Within ML-r2SCAN+rVV10 with HSE06 band edges, Se on Hg's site in Ra9Hg2Se9 in Cmcm (in the growth that favours it most) (remark: further charges may be stable) is found to have a defect formation energy at mid-gap of 1.03 eV. Within ML-r2SCAN, quasi-harmonic to first order, V2Pd in P42/mnm is found to have an average linear CTE at 300 K (r2SCAN) of 9.6 ×10⁻⁶ K⁻¹. the tetragonal YSi2(001)/orthorhombic SiS2(010) contact was studied in ML-r2SCAN+rVV10 with HSE06 band edges (remark: this method failed a lab check), where its Schottky barrier to the conduction band equals 1.09 eV. The (100) surface of RbTaV2O8 in P2/c, no. 13 was studied in ML-r²SCAN, where its ionisation energy equals 5.56 eV.